| crystal | functional | remark | ε(0) |
|---|---|---|---|
| a-Si:H (52 at.% H, 1.848 g/cc) | ML-DFT-r2SCAN | a learned potential made the glass | 9 |
| amorphous Pt69Ga25Si6 oxide | ML-DFT-r2SCAN | a learned potential made the glass | 12 |
| a-ZrTaSrBaOx (Zr:Ta:Sr:Ba = 59:17:12:12) | ML-DFT-r2SCAN | a learned potential made the glass | 19 |
| amorphous hafnium silicon zirconium oxide (Si/(Hf+Si+Zr) = 0.23, Zr/(Hf+Si+Zr) = 0.23) | ML-DFT-r2SCAN | a learned potential made the glass | 15 |
| a-Ge–Te–Se (5 at.% Ge, 22 at.% Te and 73 at.% Se) | ML-DFT-r2SCAN | a learned potential made the glass | 14 |
| amorphous Ni49H39N12 at 2.044 g/cm³ | ML-DFT-r2SCAN | a learned potential made the glass | 13 |
| a-GaZrOx (Ga:Zr = 67:33) | ML-DFT-r2SCAN | a learned potential made the glass | 15 |
| amorphous Al90B10 oxide | ML-DFT-r2SCAN | a learned potential made the glass | 8 |